Predictions of a model fitted to DFT for possibly hypothetical materials (not simulated directly).

Within ML-r²SCAN, MgSi on amorphous ZrO2 (remark: a learned potential made the glass) is found to have an ideal work of separation with unrelaxed surfaces of 2.38 J m-2.
Within ML-r²SCAN, AuZr/a-HfO₂ (remark: a learned potential made the glass) is found to have an ideal work of separation with unrelaxed surfaces of 3.03 J m-2.
Within ML-r²SCAN, Mg₃W/a-Al₂O₃ (remark: a learned potential made the glass) is found to have an ideal work of separation with unrelaxed surfaces of 1.68 J m-2.
Within ML-r²SCAN, ReTa/a-SiO₂ (remark: a learned potential made the glass) is found to have an ideal work of separation with unrelaxed surfaces of 2.35 J m-2.
largely disordered La3Ru on amorphous ZrO2 was studied in ML-r²SCAN (remark: a learned potential made the glass), where its ideal work of separation with unrelaxed surfaces equals 4.20 J m-2.
Within ML-r²SCAN, largely disordered La₃Ir/a-ZrO₂, with 4.5 interfacial O atoms per nm² (remark: a learned potential made the glass) is found to have an ideal work of separation with unrelaxed surfaces of 4.26 J m-2.
TiZr on amorphous HfSiO4 with 7 O/nm² between them was studied in ML-r²SCAN (remark: a learned potential made the glass), where its ideal work of separation with unrelaxed surfaces equals 2.10 J m-2.
crystalline Ta₃Y/a-ZrO₂, with 4.5 interfacial O atoms per nm² was studied in ML-r²SCAN (remark: a learned potential made the glass), where its ideal work of separation with unrelaxed surfaces equals 3.76 J m-2.
Within ML-r²SCAN, Zr3Cr on amorphous HfO2 (remark: a learned potential made the glass) is found to have an ideal work of separation with unrelaxed surfaces of 3.66 J m-2.
Within ML-r²SCAN, crystalline Pt₃WN₄/a-HfO₂ (remark: a learned potential made the glass) is found to have an ideal work of separation with unrelaxed surfaces of 1.85 J m-2.
Within ML-r²SCAN, Y3Zr on amorphous HfO2 (remark: a learned potential made the glass) is found to have an ideal work of separation with unrelaxed surfaces of 3.88 J m-2.
Within ML-r²SCAN, Hf₃Ba/a-Al₂O₃ (remark: a learned potential made the glass) is found to have an ideal work of separation with unrelaxed surfaces of 2.21 J m-2.
Within ML-r²SCAN, Ba3Y on amorphous ZrO2 (remark: a learned potential made the glass) is found to have an ideal work of separation with unrelaxed surfaces of 3.31 J m-2.
MoNi/a-Al₂O₃ was studied in ML-r²SCAN (remark: a learned potential made the glass), where its ideal work of separation with unrelaxed surfaces equals 1.79 J m-2.
Within ML-r²SCAN, crystalline Mo3Ir on amorphous ZrO2 with 7 O/nm² between them (remark: a learned potential made the glass) is found to have an ideal work of separation with unrelaxed surfaces of 2.77 J m-2.
SnTa/a-HfSiO₄, with 7 interfacial O atoms per nm² was studied in ML-r²SCAN (remark: a learned potential made the glass), where its ideal work of separation with unrelaxed surfaces equals 1.18 J m-2.
Within ML-r²SCAN, V3Zr on amorphous Al2O3 (remark: a learned potential made the glass) is found to have an ideal work of separation with unrelaxed surfaces of 3.44 J m-2.
crystalline HfWC₂/a-SiO₂ was studied in ML-r²SCAN (remark: a learned potential made the glass), where its ideal work of separation with unrelaxed surfaces equals 1.08 J m-2.
Within ML-r²SCAN, crystalline Hf3MoN4 on amorphous HfSiO4 with 2 O/nm² between them (remark: a learned potential made the glass) is found to have an ideal work of separation with unrelaxed surfaces of 3.25 J m-2.
crystalline Mo3Pd on amorphous HfO2 was studied in ML-r²SCAN (remark: a learned potential made the glass), where its ideal work of separation with unrelaxed surfaces equals 2.48 J m-2.
crystalline Os₃MoC₄/a-Al₂O₃, with 4.5 interfacial O atoms per nm² was studied in ML-r²SCAN (remark: a learned potential made the glass), where its ideal work of separation with unrelaxed surfaces equals 2.17 J m-2.
Ni₃Mn/a-HfO₂ was studied in ML-r²SCAN (remark: a learned potential made the glass), where its ideal work of separation with unrelaxed surfaces equals 1.93 J m-2.
largely disordered BeMo/a-ZrO₂, with 4.5 interfacial O atoms per nm² was studied in ML-r²SCAN (remark: a learned potential made the glass), where its ideal work of separation with unrelaxed surfaces equals 3.00 J m-2.
Within ML-r²SCAN, Ti₃W/a-SiO₂ (remark: a learned potential made the glass) is found to have an ideal work of separation with unrelaxed surfaces of 3.25 J m-2.
Within ML-r²SCAN, crystalline SiIrC₂/a-ZrO₂ (remark: a learned potential made the glass) is found to have an ideal work of separation with unrelaxed surfaces of 2.41 J m-2.
Within ML-r²SCAN, crystalline Mo₃NbAl₄/a-HfSiO₄ (remark: a learned potential made the glass) is found to have an ideal work of separation with unrelaxed surfaces of 1.42 J m-2.
Pd3Si on amorphous HfO2 was studied in ML-r²SCAN (remark: a learned potential made the glass), where its ideal work of separation with unrelaxed surfaces equals 1.03 J m-2.
crystalline Sc3Hf on amorphous HfO2 with 4.5 O/nm² between them was studied in ML-r²SCAN (remark: a learned potential made the glass), where its ideal work of separation with unrelaxed surfaces equals 3.94 J m-2.
largely disordered NiZr/a-Al₂O₃, with 2 interfacial O atoms per nm² was studied in ML-r²SCAN (remark: a learned potential made the glass), where its ideal work of separation with unrelaxed surfaces equals 3.59 J m-2.
Within ML-r²SCAN, largely disordered CdPt/a-HfO₂ (remark: a learned potential made the glass) is found to have an ideal work of separation with unrelaxed surfaces of 1.41 J m-2.
Within ML-r²SCAN, crystalline Au₃Cu/a-HfSiO₄ (remark: a learned potential made the glass) is found to have an ideal work of separation with unrelaxed surfaces of 0.29 J m-2.
PbPt/a-ZrO₂ was studied in ML-r²SCAN (remark: a learned potential made the glass), where its ideal work of separation with unrelaxed surfaces equals 0.29 J m-2.